Rough figures, taken from calculations and perturbed at random.

The approximate PBE0 (−/2−) level relative to the valence band maximum for F_{O}-F_{O} in θ-Al₂O₃ is about 6.86 eV.
Approximate r2SCAN (VASP, relaxed, k points: 6) | the gallium dopant replacing germanium at site 3 of atomic plane 5 (coordinated by 1 Ge and 3 Si) at the interface between Si₀.₅Ge₀.₅ and amorphous Ti₀.₅₀(Si,Ge)0.50, sample 13 | segregation energy relative to the bulk | about -0.13 eV
The short answer is that the approximate r2SCAN E_seg (from bulk Ge) for the GaAs/Ge(110) interface containing O interstitials (1.46×10¹⁴ atoms/cm²) is about -0.18 eV.
The entry for diffusion of the Pd_{Ti}-V_{Ti} complex in C54 TiSi₂ (Fddd) records the approximate r2SCAN E_mig for 3D diffusion as 4.24 eV.
The approximate HSE06 number for the (2+/0) level's depth below the conduction band minimum of Hᵢ-Fᵢ in Si (remark: at or just beyond a band edge in HSE06) is about 0.94 eV.
The approximate HSE06 result for the (+/−) level relative to the valence band maximum of V_{Se}-N_{Se} in ZnSe (zinc selenide) is 1.5 eV.
Property: valence band step from the top layer to the bottom layer; system: a bilayer with HgI₂ on top of GaSe (remark: this method failed a lab check: barrier for holes); approximate r2SCAN+rVV10 with HSE06 band edges value: 0.11 eV.
Here the unrelaxed work of adhesion for the ZrO₂–crystalline Au interface, with 7 interfacial O atoms per nm² (remark: a learned potential made the glass) is given by approximate r2SCAN as about 2.56 J m-2.
We consider Sn replacing Ge or Si at the interface between Ge and the Si(110) substrate (0.8×10¹⁴ atoms/cm²), for which the approximate r2SCAN E_seg (from bulk Ge) is about -0.07 eV.
Evaluating the E_bind (Na_{Sr}⁻ + Na_{Sr}⁻ -> (Na_{Sr}-Na_{Sr})²⁻, energy released on pairing) for Na_{Sr}-Na_{Sr} in tetragonal SrTiO₃ (I4/mcm) (remark: sensitive to the host's soft mode; the perfect host can distort, which the reference lacks) with approximate r2SCAN gives about 0.1 eV.
